Machine-learning estimates, not calculations

cubic diamond (C), pair made of a K interstitial defect and substitutional Mg; ML-estimated HSE06 (remark: shallow levels aren't counted); transition level above valence band (0/-1) 2.42 eV
AlN, pair made of a Sr dopant on an Al site and a B dopant on an Al site; surrogate HSE06 (remark: shallow levels aren't counted); transition level above valence band (0/-1) 1.63 eV
m-HfO2, pair made of a Si dopant on an O site and a F dopant on an O site; estimated HSE06 (remark: shallow levels aren't counted); transition level above valence band (+3/+1) 2.65 eV
3C-CSi, pair made of a Ni interstitial defect and a C vacancy defect; surrogate HSE06 (remark: shallow levels aren't counted); transition level above valence band (+1/0) 1.61 eV
diamond cubic Si (Fd-3m), interstitial F next to interstitial Mn; estimated HSE06 (remark: shallow levels aren't counted); transition level above valence band (+2/+1) 0.09 eV
monoclinic O2Zr, pair made of a Na interstitial defect and a Ta dopant on a Zr site; ML-estimated HSE06 (remark: shallow levels aren't counted); transition level above valence band (+2/+1) 4.34 eV